These calculated values have been blurred a little, so none is exact.

The table lists the approximate r2SCAN+rVV10 with HSE06 band edges VBO (Mo0.5W0.5S2 relative to PtSeTe) for a bilayer with PtSeTe on top of Mo0.5W0.5S2 (remark: this method failed a lab check: barrier for holes) as about -0.7 eV.
The value we adopt for the approximate r2SCAN+rVV10 with HSE06 band edges VBO (MoTeSe relative to HfSeS) of HfSeS on MoTeSe (remark: this method failed a lab check: barrier for holes) is 0.15 eV.
We consider a bilayer with phosphorene on top of Mo0.5W0.5Se2 (remark: this method failed a lab check: barrier for holes), for which the approximate r2SCAN+rVV10 with HSE06 band edges VBO (Mo0.5W0.5Se2 relative to phosphorene) is -0.2 eV.
System: WTeSe on WS2 (remark: this method failed a lab check: barrier for holes); functional: approximate r2SCAN+rVV10 with HSE06 band edges; VBO (WS2 relative to WTeSe): -0.43 eV.
The predicted VBO (In2Se3-tet relative to BiClTe) for a bilayer with BiClTe on top of In2Se3-tet (remark: this method failed a lab check: barrier for holes), using approximate r2SCAN+rVV10 with HSE06 band edges, is 0.7 eV.
Density functional theory with approximate r2SCAN+rVV10 with HSE06 band edges puts the VBO (SnS relative to WTe2) for a bilayer with WTe2 on top of SnS (remark: this method failed a lab check: barrier for holes) at -0.23 eV.
Note that the approximate r2SCAN+rVV10 with HSE06 band edges VBO (MoS2 relative to CdI2) for CdI2 on MoS2 (remark: this method failed a lab check: barrier for holes) is 0.4 eV.
The predicted VBO (SnSe2 relative to BiTeBr) for BiTeBr on SnSe2 (remark: this method failed a lab check: barrier for holes), using approximate r2SCAN+rVV10 with HSE06 band edges, is about -0.05 eV.
For reference, the approximate r2SCAN+rVV10 with HSE06 band edges VBO (ZrSSe relative to Mo0.25W0.75S2) for a bilayer with Mo0.25W0.75S2 on top of ZrSSe (remark: this method failed a lab check: barrier for holes) is -0.16 eV.
Checked the approximate r2SCAN+rVV10 with HSE06 band edges VBO (SnSe relative to In2Se3-up) for a bilayer with In2Se3-up on top of SnSe (remark: unreliable, as it has next to no gap; this method failed a lab check: barrier for holes) and got about 1.2 eV.
Here the VBO (PtS2 relative to MoTe2) for MoTe2 on PtS2 (remark: this method failed a lab check: barrier for holes) is given by approximate r2SCAN+rVV10 with HSE06 band edges as about -1.9 eV.
We report the approximate r2SCAN+rVV10 with HSE06 band edges VBO (SnSe2 relative to SiH) for a bilayer with SiH on top of SnSe2 (remark: unreliable, as it has next to no gap; this method failed a lab check: barrier for holes) as about -1.0 eV.
For a bilayer with GeS on top of PtSSe (remark: this method failed a lab check: barrier for holes), the VBO (PtSSe relative to GeS) at the approximate r2SCAN+rVV10 with HSE06 band edges level of theory is -0.44 eV.
